Estimates, from a fitted model

ML-estimated enthalpy of formation from the elements [eV/atom]
Na₂Pr₂B₅Sb₂F₃₃, -3.09
AgAuS₂, -0.08
Ba3CoGe3C3N11, -0.54
NiTe₆Se₁₃, -0.05
ScI₃ (R-3), -1.40
Al₀.₈₉B₁.₄Cd₀.₆, -0.07
HfPb (P6₃/mmc), -0.28
Hg₇S₅ (Pbcm), -0.19
NaInH₂CO₅, -1.62
CoSe0.094S1.786, -0.53
Cs₄HgBr₆, -1.69
PmHg, -0.61
KCl₀.₇₈Br₀.₂₂, -2.22
InCl3 (R-3c), -1.41
RbGaBr₄, -1.45
Eu2Al, -0.32